Machine-learning estimates, not calculations

| Compound | Functional | Remark | Result |
|---|---|---|---|
| BiI3 (0001) grown on CaI2 (0001) | ML-predicted r2SCAN+rVV10 | - | separation work 0.18 J/m2 |
| Cmce CoGe2(111) on C2/m Gd3BiO3(100) | ML-predicted r2SCAN+rVV10 | this method failed a lab check: work of separation | separation work 1.23 J/m2 |
| BeS (110) grown on Zn2SnO4 (010) [spinel (110)] | ML-predicted r2SCAN+rVV10 | - | separation work 1.67 J/m2 |
| InSiTe3 (0001) grown on MnTe (0001) | ML-predicted r2SCAN+rVV10 | - | separation work 0.29 J/m2 |
| P6/mmm ThIr5(0001) on P-3m1 Ac2O3(0001) | ML-predicted r2SCAN+rVV10 | this method failed a lab check: work of separation | separation work 2.07 J/m2 |
| P63/mmc Co(0001) on C2221 BaNb2O6(001) | ML-predicted r2SCAN+rVV10 | this method failed a lab check: work of separation | separation work 1.55 J/m2 |
| Fm-3m Al(110) on P6/mmm La10Si8O3(10-10) | ML-predicted r2SCAN+rVV10 | - | separation work 1.7 J/m2 |
| Fe (100) grown on Gd3BiO3 (100) | ML-predicted r2SCAN+rVV10 | this method failed a lab check: work of separation | separation work 2.35 J/m2 |
| P21/m Pt6Si5(001) on Pnma Co2Si(001) | ML-predicted r2SCAN+rVV10 | - | separation work 3.82 J/m2 |
| LiNbO3 (11-20) grown on Zn2V2O7 (111) | ML-predicted r2SCAN+rVV10 | - | separation work 1.63 J/m2 |
| YRh2 (110) grown on RbCaF3 (110) | ML-predicted r2SCAN+rVV10 | this method failed a lab check: work of separation | separation work 1.31 J/m2 |
| Mo (110)/YTaO4 (−111) stack | ML-predicted r2SCAN+rVV10 | this method failed a lab check: a work of adhesion's change between two substrates | ideal work of separation (W_sep) 1.68 J/m2 |
| CaAg (010) grown on AlB2 (0001) | ML-predicted r2SCAN+rVV10 | - | separation work 2.18 J/m2 |
| I41md NbP(103) on P42/mnm Ti2N(111) | ML-predicted r2SCAN+rVV10 | - | separation work 3.68 J/m2 |
| Fe (110)/Si-terminated Mo3Si (110) stack | ML-predicted r2SCAN+rVV10 | this method has passed no lab check, and failed one on pairs that react | ideal work of separation (W_sep) 4.16 J/m2 |
| Fm-3m Au(111) on Pmmn Cu3Al(021) | ML-predicted r2SCAN+rVV10 | - | separation work 2.77 J/m2 |